ML-HSE06 predicts that the (100) surface plane of CoScO(AsO$_4$) (space group #14) (from the bulk band edges) has an ionization potential of 7.82 eV.
ML-HSE06 predicts that SrSnSe$_3$(010) surface (space group #62) (from the bulk band edges) has an ionization potential of 5.62 eV.
ML-HSE06 gives C$_{10}$H$_8$WClN$_3$O$_2$(100) surface (space group #2) (from the bulk band edges) an ionization potential of 5.76 eV.
ML-HSE06 gives Ba$_2$AlSiP(100) surface (space group #11) (from the bulk band edges) an ionization potential of 2.71 eV.
ML-r2SCAN+rVV10 predicts that BaAgZnAlTe$_4$(112) surface (space group #82) (from the bulk band edges) has an ionization potential of 4.97 eV.
ML-HSE06 predicts that the (100) surface of BaGe(PO4)2 (space group C2/m) (from the bulk band edges) has an ionization potential of 10.30 eV.
ML-HSE06 gives a (10-1)-oriented triclinic Cd2 I10 In1 K1 Zn3 surface (space group P-1, #2) (from the bulk band edges) an ionization potential of 5.87 eV.
ML-HSE06 gives In$_2$GeTe(110) surface (space group #122) (from the bulk band edges) an ionization potential of 4.96 eV.
ML-r2SCAN gives SrSe$_2$O$_5$(010) surface (space group #14) (from the bulk band edges) an ionization potential of 6.91 eV.
ML-r2SCAN+rVV10 predicts that Sc$_2$S$_9$(20-1) surface (space group #15) (from the bulk band edges) has an ionization potential of 5.71 eV.
ML-HSE06 gives 1:2 ordered perovskite Ba$_3$CaTa$_2$O$_9$(10-10) surface (from the bulk band edges) an ionization potential of 5.10 eV.
ML-r2SCAN predicts that ordered Cs$_{0.5}$Li$_{0.5}$F(110) surface (space group #15) (from the bulk band edges) has an ionization potential of 6.67 eV.
ML-r2SCAN gives LiCa$_2$C$_3$H(100) surface (space group #127) (from the bulk band edges) an ionization potential of 1.90 eV.
ML-HSE06 gives Li$_6$Ba$_8$Mg$_2$NF$_{23}$(001) surface (space group #139) (from the bulk band edges) an ionization potential of 3.34 eV.
ML-HSE06 predicts that ZnIn$_4$P$_4$Se(100) surface (space group #12) (from the bulk band edges) has an ionization potential of 5.48 eV.
ML-HSE06 predicts that Au$_2$Bi$_4$O$_9$(11-1) surface (space group #5) (from the bulk band edges) has an ionization potential of 5.90 eV.
ML-r2SCAN+U predicts that MgCu$_2$F$_6$(110) surface (space group #136) (from the bulk band edges) has an ionization potential of 8.06 eV.
ML-HSE06 predicts that CsKCu$_2$TeS(102) surface (space group #59) (from the bulk band edges) has an ionization potential of 4.14 eV.
ML-HSE06 predicts that Sr$_2$Lu$_2$O$_5$(010) surface (space group #63) (from the bulk band edges) has an ionization potential of 5.41 eV.
ML-HSE06 predicts that Zr$_2$O(AsO$_4$)$_2$(100) surface (space group #12) (from the bulk band edges) has an ionization potential of 8.69 eV.
ML-HSE06 predicts that PbSe(10-10) surface (space group #186) (from the bulk band edges) has an ionization potential of 4.60 eV.
ML-HSE06 gives BaSi(AsO$_4$)$_2$(100) surface (space group #12) (from the bulk band edges) an ionization potential of 10.27 eV.
ML-r2SCAN predicts that Ca$_2$Sc$_2$O$_5$(010) surface (space group #2) (from the bulk band edges) has an ionization potential of 5.03 eV.
ML-r2SCAN+rVV10 gives the (11-4) surface of Bi4SeS5 (space group C2/m) (from the bulk band edges) an ionization potential of 5.52 eV.